Machine-learning estimates for materials that may not exist:

When amorphous Si48Ge46Mg6 oxide is calculated with ML-HSE06 (remark: a learned potential made the glass), the predicted gap with tail states is 5.2 eV.
We ran ML-HSE06 on glassy Sb0.43Ga0.34Se0.23 (remark: a learned potential made the glass) and found that its predicted gap without tail states is 1.6 eV.